ML estimates for known or invented materials (not first-principles results).

| crystal | space group | system | functional | remark | result |
|---|---|---|---|---|---|
| AlIn2AsP2 | P6_3mc | at a temperature of 300 K | ML-r²SCAN+rVV10 | - | isotopically pure lattice thermal conductivity 30.2 W/mK |
| InP (110) covered by Au2Pb | - | - | ML-r²SCAN with HSE06 band edges | this method failed a lab check | electron injection barrier 0.49 eV |
| amorphous SiBTiZrOx (Si:B:Ti:Zr = 77:11:7:5) | - | - | ML-r²SCAN+rVV10 | a learned potential made the glass | per-atom formation energy -2.98 eV/atom |
| Hf3Zr9O23 | P1 | - | ML-r2SCAN | - | hole effective mass m_h* 4.5 m_0 |
| PtBa2Ge2 | I4_1md | - | ML-PBEsol | - | enthalpy of formation -0.71 eV/atom |
| amorphous Ti-O-N (N/(N+O) = 0.4) | - | - | ML-r2SCAN | a learned potential made the glass | static k value 36.5 |
| amorphous Fe–Co–Ga–B (60 at.% Fe, 22 at.% Co, 6 at.% Ga and 12 at.% B) | - | - | ML-r2SCAN | a learned potential made the glass | per-atom formation energy 0.04 eV/atom |
| RbH2AsO4 | Cm | (51-2) surface plane | ML-r2SCAN | - | surface energy 0.27 J m-2 |
| C12H18N2O3S | P-1 | - | ML-r²SCAN+rVV10 | - | m_e* 7.8 m_0 |
| perovskite potassium tantalum oxide | - | - | ML-r2SCAN | without LO-TO splitting | top zone-centre optical mode 514 1/cm |
| Rh8Hf27N24 | R32 | (0001) surface | ML-BEEF-vdW, on RPBE's structures | - | adsorption energy ΔE_O calculated with the BEEF-vdW functional 0.61 eV |
| LiGa (110) on BeTe (110) | - | - | ML-r²SCAN+rVV10 with HSE06 band edges | this method failed a lab check | electron injection barrier 1.22 eV |
| GaVO4 (gallium vanadate) | P2/c | - | ML-r2SCAN | without LO-TO splitting | top zone-centre optical mode 859 1/cm |
| TcCu16B15S32 | P-4 | - | ML-r²SCAN+rVV10, quasi-harmonic to first order | - | mean linear thermal expansion coefficient at 300 K from r2SCAN 7.8 ppm/°C |
| Hf | P6/mmm | dilute Ge solute | ML-r2SCAN | - | ΔH_sol (elemental solute reference) -0.61 eV |
| junction between InGaAs (25% In) and InAs grown on GaSb(110) | - | - | ML-HSE06+SOC | this method failed a lab check | valence-band offset (first layer minus the second layer) 0.21 eV |
| ML MoTe2 contacted by AuIn2 (111) | - | - | ML-r²SCAN+rVV10 | - | unrelaxed interfacial cleavage energy 0.46 J m-2 |
| Au (100) on Si2CN4 (100) | - | - | ML-r²SCAN+rVV10 with HSE06 band edges | this method failed a lab check | electron injection barrier 3.82 eV |
| V2Ca2CuO8 | P2_1/c | - | ML-HSE06 | - | electronic dielectric constant 3.67 |
| Sc (scandium) | Im-3m | dilute Ga impurity | ML-r2SCAN | - | ΔH_sol (elemental solute reference) -1.24 eV |
| ReTiB | Cmcm | (010) surface plane | ML-r2SCAN | - | surface energy 3.39 J m-2 |
| AgGeF3 | Pa-3 | (100) surface plane | ML-r2SCAN | - | surface energy 0.11 J m-2 |
| BiSn3ThO10 | C2/c | - | ML-r2SCAN | - | modulus of rigidity (G) 75 GPa |
| CuMnZr2 | P6_3/mmc | neutral V_{Cu}, Cu-rich | ML-r2SCAN | - | defect formation energy 1.21 eV |